Machine-learning estimates (not simulated directly)

formula	symmetry	case	theory	ionisation energy [eV]
Pt1 S2 Zn1	Pmmm, No. 47	(101) surface plane	ML-DFT-r2SCAN	5.5
Ag1 Lu1 Te2	P-42₁m, No. 113	(001) surface plane	ML-r2SCAN+rVV10	5.3
Al3 C3 Y1	Pnma, No. 62	(011) surface plane	ML-r2SCAN+rVV10	4.0
zinc monoxide (ZnO)	P6₃mc, No. 186	(11-20) surface plane	ML-DFT-r2SCAN	6.1
thallium bismuth disulfide (TlBiS₂)	R-3m, No. 166	(0001) surface plane	ML-r2SCAN+rVV10	4.4
In3GaSb4	I-42m	(101) surface	ML-r2SCAN+rVV10	4.7
Ba3NbP3O	Pnma	(001) surface	ML-r2SCAN+rVV10	3.3
As1 Cs1 Te1	R-3, No. 148	(0001) surface plane	ML-r2SCAN+rVV10	3.5
Mg2In2Te5	C2	(10-1) surface	ML-DFT-r2SCAN	5.7
SrY2Ni2ThO8	P4/nbm	(110) surface	ML-DFT-r2SCAN	4.4
C3 Ca2	Fdd2, No. 43	(151) surface plane	ML-DFT-r2SCAN	2.8
Ca2 O2 Se2 V1	C2/m, No. 12	(001) surface plane	ML-DFT-r2SCAN	4.4
Hf1 Mg1 Sc2 Se8 Sr2	P2₁/c, No. 14	(010) surface plane	ML-DFT-r2SCAN	5.5
Mo2(SeO4)3	Pbcn	(100) surface	ML-DFT-r2SCAN	8.2
Fr1 Sb1 Sr1	P6₃/mmc, No. 194	(11-24) surface plane	ML-r2SCAN+rVV10	2.7
barium metaborate (BaB₂O₄)	Pbcn, No. 60	(001) surface plane	ML-r2SCAN+rVV10	5.8
YMnS2	P-1	(011) surface	ML-r2SCAN+rVV10	4.5
Al1 O3 P1	R-3, No. 148	(0001) surface plane	ML-r2SCAN+D4	6.3
As5 La2 Li9	P6₃mc, No. 186	(10-10) surface plane	ML-DFT-r2SCAN	3.4
Fe2 O8 Sn1 Sr3	P4/mmm, No. 123	(103) surface plane	ML-r2SCAN+U	4.9
K2Mg2WO6	C2/m	(001) surface	ML-DFT-r2SCAN	2.3
Li5In15As4P6S10	Amm2	(131) surface	ML-r2SCAN+rVV10	5.5
Ga1 N6 Y5	C2/m, No. 12	(131) surface plane	ML-DFT-r2SCAN	3.5
Al1 Be2 N1 O2	P3m1, No. 156	(10-10) surface plane	ML-DFT-r2SCAN	5.7